Estimates for ideal, clean interfaces

{"compound": "P63/mmc Tl(0001) on Fdd2 Sr3P4(010)", "method": "ML-estimated r²SCAN+rVV10", "remark": "this method failed a lab check: work of separation", "work of separation per unit area [J/m^2]": 0.67}